Machine-learning estimates:

| compound | symmetry | theory | result |
|---|---|---|---|
| Mg8MnIn7F40 | C2, no. 5 | ML-HSE06 | ion-clamped dielectric constant 2.2 |
| Fe2Al2Sb2O9 | Pbam, no. 55 | ML-HSE06 | ion-clamped dielectric constant 4.2 |
| HgBe3Se4 | I-42m, no. 121 | ML-HSE06 | ion-clamped dielectric constant 6.4 |
| SrAlSiN3 | P21 | ML-r²SCAN | ion-clamped dielectric constant 4.5 |
| AgCrSiSe3 | Cmcm | ML-HSE06 | ion-clamped dielectric constant 10 |
| Ga8SbAs7 | F-43m | ML-r²SCANh | ion-clamped dielectric constant 11 |
| MnTaCrO6 | Pbcn, no. 60 | ML-r²SCAN+U and HSE06 | ion-clamped dielectric constant 6.0 |
| CsPbYI6 | P312, no. 149 | ML-r²SCAN | high-frequency dielectric constant ε∞ (r2SCAN) 3.6 |
| Ba4Te2PdCl6 | P-3m1, no. 164 | ML-r²SCAN | high-frequency dielectric constant ε∞ (r2SCAN) 4.7 |
| Rb3MgHg2Cl13 | I4/mmm, no. 139 | ML-r²SCAN | high-frequency dielectric constant ε∞ (r2SCAN) 3.5 |
| ZrMo6O20 | P-1 | ML-HSE06 | ion-clamped dielectric constant 4.6 |
| Ag2TaXeF11 | P1, no. 1 | ML-r²SCAN | high-frequency dielectric constant ε∞ (r2SCAN) 3.3 |